Rough figures, taken from calculations and perturbed at random

ferroelectric orthorhombic HfO$_{2}$, defect pair of an Al atom occupying a Hf lattice site and a Mg atom occupying a Hf lattice site by approximate HSE06 hybrid DFT (remark: the host may rearrange around Al_Hf–Mg_Hf(0); the host may rearrange around Al_Hf–Mg_Hf(-1)) -> acceptor ionization energy (0/-) 0.49 eV